Machine-learning estimates, not calculations

With surrogate HSE06, we obtain for a nearest-neighbor pair of Si on the Zn site and a Re atom occupying a Zn site in B4 ZnO (remark: shallow levels aren't counted) a +4/+3 ionization level above the VBM of 1.22 eV.
Calculations on a single In atom replacing Si as a nearest neighbour of the Sb-on-C substitution in 3C-SiC with ML-HSE06 yield a defect-pair binding energy for In_Si(0) + Sb_C(+1) → In_Si–Sb_C(+1) of 0.3 eV.
With ML-estimated HSE06, we obtain for one I atom in place of a host O atom paired with interstitial Cu at nearest-neighbour distance in tetragonal GeO2 a binding energy when E_F lies at mid-gap of 0.03 eV.
Calculations on Ru_i^+2 in Si2N2O [Cmc21] (orthorhombic) with surrogate r2SCAN yield a migration barrier of 0.81 eV.
With ML-predicted HSE06, we obtain for an As atom occupying a Ge site paired with a N_Ge substitution in zinc-blende SiGe [F-43m] (an ordered alloy) (remark: shallow levels aren't counted) a (+1/0) level measured from the valence band maximum of 0.31 eV.
With ML-HSE06, we obtain for the Sr-on-Hf substitution in the first coordination shell of an extra Co atom between lattice sites in monoclinic HfO2 [P21/c] (remark: shallow levels aren't counted) an energy of the -2/-3 transition above the valence band top of 5.45 eV.
Calculations on the Sn_Ga-Zr_Ga pair in zinc-blende GaAs [F-43m] with estimated HSE06 yield a binding energy evaluated at mid-gap of -0.27 eV.
With ML-HSE06, we obtain for rhenium in place of one magnesium atom paired with titanium replacing a magnesium atom in rock-salt MgO (remark: shallow levels aren't counted) a transition level below conduction band (+2/+1) of 2.35 eV.
With surrogate r2SCAN, we obtain for I substituting N and migrating via a N vacancy carrying total charge +3 in BN [P63/mmc] (hexagonal) a migration barrier of 5.28 eV.
With surrogate HSE06, we obtain for C at a site normally held by Sc as a nearest neighbour of Zn occupying one Sc site in bixbyite Sc2O3 (remark: shallow levels aren't counted) a +2/+1 level relative to the VBM of 0.79 eV.
With ML-estimated HSE06, we obtain for diffusing Te interstitials in the +2 charge state in Al2O3 [C2/m] (θ-phase) a migration energy of 0.83 eV.
Calculations on a complex of gallium on the molybdenum site and a nitrogen atom occupying a sulfur site in bulk 2H-MoS2 with surrogate HSE06 (remark: shallow levels aren't counted) yield a E(0/-1) − E_VBM of 0.27 eV.
Calculations on substitutional Nb on the Si site immediately neighbouring C on the N sublattice in beta-Si3N4 [P63/m] with ML-HSE06 yield a E_B (neutral) of 2.36 eV.
With ML-HSE06, we obtain for In on Sn's site next to interstitial Ni in rutile SnO2 (remark: shallow levels aren't counted) a thermodynamic +1/0 level above the valence band of 2.37 eV.
With estimated HSE06, we obtain for the first-neighbour pair formed by the P_O substitutional defect and W at a site normally held by Hf in HfZrO4 [Pc] (an ordered alloy) a charge-neutral pair binding energy of 2.23 eV.
With ML-estimated HSE06, we obtain for the Ca_Ga-Cu_i pair in wurtzite GaN (remark: shallow levels aren't counted) a transition level below conduction band (+1/0) of 2.02 eV.
With surrogate HSE06, we obtain for the B_C-Si_C pair in diamond (C) a charge-conserving binding energy for B_C(-1) + Si_C(0) → B_C–Si_C(-1) of -1.37 eV.
With ML-HSE06, we obtain for Se on O's site next to interstitial Na in monoclinic ZrO2 [P21/c] a binding energy (positive if they attract) (Se_O(+2) + Na_i(+1) → Se_O–Na_i(+3)) of -0.07 eV.
With ML-HSE06, we obtain for the C_F-Ta_Ca complex in fluorite CaF2 (remark: shallow levels aren't counted) a location of ε(-2/-3) above the valence band edge of 9.29 eV.
With ML-estimated HSE06, we obtain for a complex of the Te-on-O substitution and Mg on the Si sublattice at nearest-neighbour separation in α-quartz SiO2 (remark: shallow levels aren't counted) a depth of the +3/+2 level below the CBM of 6.57 eV.
With surrogate r2SCAN, we obtain for N(i) in the 0 charge state in BeO [P63mc] (wurtzite) a migration enthalpy of 1.77 eV.
Calculations on interstitial W atoms in charge state +4 in bixbyite In2O3 with ML-HSE06 yield a kinetic barrier to long-range diffusion of 1.76 eV.
Calculations on P_W with a neighbouring V_W in W [Im-3m] (bcc) with surrogate r2SCAN yield a migration barrier of 1.98 eV.
Calculations on the nearest-neighbour configuration of Be at a site normally held by Al and a vacancy on the La sublattice in rhombohedral LaAlO3 [R-3c] with ML-HSE06 (remark: shallow levels aren't counted) yield a E(+2/+1) − E_VBM of 0.17 eV.
With ML-estimated HSE06, we obtain for the nearest-neighbour configuration of a single C interstitial and C on the Al sublattice in wurtzite AlN [P63mc] an energy released by the reaction C_Al(+1) + C_i(0) → C_Al–C_i(+1) of 3.4 eV.
Calculations on mobile interstitial Ni [+2] in ZnS [F-43m] (zinc-blende) with estimated HSE06 yield a migration barrier of 0.78 eV.
Calculations on interstitially diffusing B, q = +1 in Y3Al5O12 [Ia-3d] (garnet) with ML-r2SCAN yield a hopping barrier for long-range diffusion of 1.19 eV.
Calculations on the Cu_Hf-N_i complex in HfSiO4 [I41/amd] with ML-HSE06 (remark: shallow levels aren't counted) yield a (-4/-5) level measured from the valence band maximum of 5.78 eV.